Machine-learning estimates, not calculations

| Formula | Theory | Remark | W$_{sep}$ [J m⁻²] |
|---|---|---|---|
| V(110) deposited on Li$_2$CO$_3$(001) | estimated r2SCAN+rVV10 | this method failed a lab check: a work of adhesion's change between two substrates | 1.18 |
| CdS(10$\bar{1}$0) [P6$_3$mc]/K$_2$PtS$_2$(011) [Immm] interface | estimated r2SCAN+rVV10 | - | 0.46 |